non-crystalline Zn$_{0.88}$Sn$_{0.07}$Hf$_{0.05}$O$_{1.12}$ by ML-r2SCAN meta-GGA (remark: a learned potential made the glass) -> static dielectric constant 13.5
non-crystalline lanthanum boron hafnium aluminum oxynitride (B/(La+B+Hf+Al) = 0.21, Hf/(La+B+Hf+Al) = 0.21, Al/(La+B+Hf+Al) = 0.2, N/(N+O) = 0.48) by ML-r2SCAN meta-GGA (remark: a learned potential made the glass) -> static dielectric constant 19.3
non-crystalline Si$_{0.43}$Sr$_{0.25}$Zr$_{0.21}$Na$_{0.11}$O$_{1.59}$ by ML-r2SCAN meta-GGA (remark: a learned potential made the glass) -> static dielectric constant 10.0
non-crystalline As$_{0.46}$Te$_{0.33}$Se$_{0.21}$ by ML-r2SCAN meta-GGA (remark: a learned potential made the glass) -> static dielectric constant 18.7
amorphous Al65Y29Si6 oxide by ML-r2SCAN meta-GGA (remark: a learned potential made the glass) -> static dielectric constant 11.0
amorphous Mo62Y38 oxide by ML-r2SCAN meta-GGA (remark: a learned potential made the glass) -> static dielectric constant 14.7
non-crystalline S$_{0.45}$Sb$_{0.32}$In$_{0.23}$ by ML-r2SCAN meta-GGA (remark: a learned potential made the glass) -> static dielectric constant 29.6
non-crystalline Al$_{0.76}$H$_{0.14}$N$_{0.1}$ (mass density 2.334 g cm⁻³) by ML-r2SCAN meta-GGA (remark: a learned potential made the glass) -> static dielectric constant 15.2
non-crystalline silicon zirconium oxynitride (Zr/(Si+Zr) = 0.25, N/(N+O) = 0.5) by ML-r2SCAN meta-GGA (remark: a learned potential made the glass) -> static dielectric constant 10.2
non-crystalline Se$_{0.82}$Te$_{0.14}$Hf$_{0.04}$ by ML-r2SCAN meta-GGA (remark: a learned potential made the glass) -> static dielectric constant 12.8
non-crystalline Zn$_{0.42}$Ga$_{0.31}$Si$_{0.2}$In$_{0.07}$O$_{1.39}$ by ML-r2SCAN meta-GGA (remark: a learned potential made the glass) -> static dielectric constant 10.3
non-crystalline Ga$_{0.74}$Zn$_{0.18}$In$_{0.08}$O$_x$ by ML-r2SCAN meta-GGA (remark: a learned potential made the glass) -> static dielectric constant 11.9
non-crystalline Te$_{0.52}$As$_{0.32}$Se$_{0.16}$ by ML-r2SCAN meta-GGA (remark: a learned potential made the glass) -> static dielectric constant 23.5
non-crystalline Zr$_{0.59}$Bi$_{0.25}$Ti$_{0.16}$O$_{1.88}$ by ML-r2SCAN meta-GGA (remark: a learned potential made the glass) -> static dielectric constant 25.5
non-crystalline Se$_{0.44}$Sb$_{0.34}$As$_{0.22}$ by ML-r2SCAN meta-GGA (remark: a learned potential made the glass) -> static dielectric constant 24.3
non-crystalline silicon strontium calcium boron oxynitride (Sr/(Si+Sr+Ca+B) = 0.31, Ca/(Si+Sr+Ca+B) = 0.25, B/(Si+Sr+Ca+B) = 0.08, N/(N+O) = 0.28) by ML-r2SCAN meta-GGA (remark: a learned potential made the glass) -> static dielectric constant 11.2